Compound, Symmetry, Method, Predicted least direct gap with spin-orbit coupling [eV]
CaMgSb₂Cl₁₀, R3̄, ML-r2SCAN, 3.52
tricadmium silicate, P4̄3m, ML-HSE06, 2.36
Ba₄Zr₄O₁₁, Pm, ML-HSE06, 0.96
Cs₂Na₂Mn₂AlF₁₁, Imm2, ML-r2SCAN, 3.23
AgIn(SeO₄)₂, R3̄, ML-HSE06, 3.79
dithallium tritelluride, Cc, ML-r²SCAN+rVV10, 0.56
Rb₂AgBr₃, Pnma, ML-r²SCAN+rVV10, 3.04
cesium tantalate, P2₁3, ML-r2SCAN, 4.79
Sn₂AlSbCl₄, Pbcn, ML-r²SCAN+rVV10, 1.52
Cs5NaTe3, C2/c, ML-r²SCAN+rVV10, 2.06
Rb₂Cu₂HfTe₄, C222, ML-HSE06, 2.15
TlCr₂AlF₆, P1̄, ML-r2SCAN, 1.62
Tl₃BiAl₂S₆, C2/m, ML-r2SCAN, 1.15
Rb₂SI₄, I4/m, ML-r²SCAN+rVV10, 1.98
Al(NO₃)₂F, C2/c, ML-HSE06, 5.31
ThFBr3, C2/m, ML-HSE06, 4.55